Predictions of a model fitted to DFT for real and hypothetical materials (not calculations)

Calculations on a cubic BBa3N3(411) slab (space group I-43m) (from the bulk band edges) with ML-DFT-HSE06 yield an ionization energy of 1.91 eV.
Calculations on a monoclinic Al10MgO16(110) slab (space group Cm) (from the bulk band edges) with ML-DFT-HSE06 yield an ionization energy of 7.70 eV.
With ML-r2SCAN+U, we obtain for a monoclinic La5Mo2O12(001) slab (space group C2/m) (from the bulk band edges) an ionization energy of 4.28 eV.
Calculations on a cubic Cd3O4Sr(210) slab (space group P-43m) (from the bulk band edges) with ML-DFT-r2SCAN yield an ionization energy of 4.72 eV.
Calculations on a monoclinic HfLaO5Sb(31-1) slab (space group C2/m) (from the bulk band edges) with ML-DFT-r2SCAN yield an ionization energy of 5.63 eV.
Calculations on the (-111) surface of Cs2Ga2B2P4O16(OH)2 (space group P-1) (from the bulk band edges) with ML-DFT-HSE06 yield an ionization energy of 8.73 eV.
With ML-r2SCAN+U, we obtain for a monoclinic C3Ni2O8(110) slab (space group C2/m) (from the bulk band edges) an ionization energy of 7.83 eV.
Calculations on the (001) surface of TlInGaI3 (space group P21/m) (from the bulk band edges) with ML-DFT-HSE06 yield an ionization energy of 5.13 eV.
With ML-DFT-HSE06, we obtain for a tetragonal ordered Mg0.75Hg0.25Se(103) slab (space group I-42m) (from the bulk band edges) an ionization energy of 6.70 eV.
With ML-DFT-r2SCAN, we obtain for a monoclinic CaCuN2O10W(011) slab (space group P2/c) (from the bulk band edges) an ionization energy of 7.50 eV.
Calculations on the (311) surface of Ba3Sn4P6 (space group Cmce) (from the bulk band edges) with ML-DFT-r2SCAN yield an ionization energy of 4.00 eV.
With ML-DFT-r2SCAN, we obtain for a monoclinic PRuS(100) slab (space group P2_1/c) (from the bulk band edges) an ionization energy of 5.58 eV.